Machine-learning estimates for known or invented materials (not simulated directly):

With ML-hybrid DFT (HSE06), we obtain for CaIn2ZrO6 (space group C2, no. 5) a predicted E_gap of 4.18 eV. With ML-hybrid DFT (HSE06), we obtain for BaCd3Mn4O12 (space group P-1) a predicted E_gap of 2.63 eV. Calculations on CuCd2AlTe4 (space group Pmn21, no. 31) with ML-HSE06+D3 yield a predicted E_gap of 1.88 eV. With ML-hybrid DFT (HSE06), we obtain for CaY2O4 (space group R-3m, no. 166) a predicted E_gap of 5.26 eV. Calculations on MoRu8 (space group I4/mmm, no. 139) with ML-hybrid DFT (HSE06) yield a predicted E_gap of 0.00 eV. Calculations on CeB4As12 (space group Im-3, no. 204) with ML-hybrid DFT (HSE06) yield a predicted E_gap of 0.55 eV. Calculations on Zr2ZnCo2O7 (space group P-1, no. 2) with ML-DD-r²SCANH with spin-orbit coupling yield a predicted E_gap of 4.07 eV. With ML-hybrid DFT (HSE06), we obtain for Al3ZrCN3 (space group Pm) a predicted E_gap of 2.99 eV. Calculations on InHfTe2 (space group P21212, no. 18) with ML-hybrid DFT (HSE06) yield a predicted E_gap of 0.00 eV. With ML-hybrid DFT (HSE06), we obtain for TaNb3Sn4F28 (space group P21/m) a predicted E_gap of 4.36 eV. With ML-hybrid DFT (HSE06), we obtain for PbB5O7F3 (space group Cmc21, no. 36) a predicted E_gap of 6.99 eV. Calculations on Sc4Mo2Sn3C3 (space group C2/c, no. 15) with ML-hybrid DFT (HSE06) yield a predicted E_gap of 0.00 eV. With ML-hybrid DFT (HSE06), we obtain for MgHfWO6 (space group P42nm, no. 102) a predicted E_gap of 3.97 eV. With ML-hybrid DFT (HSE06), we obtain for Tl2ZnSnF6 (space group P1, no. 1) a predicted E_gap of 3.92 eV. Calculations on TaSb14Pd35Se15 (space group P1, no. 1) with ML-hybrid DFT (HSE06) yield a predicted E_gap of 0.00 eV. Calculations on Ca3Ni7In2 (space group R-3m) with ML-hybrid DFT (HSE06) yield a predicted E_gap of 0.00 eV.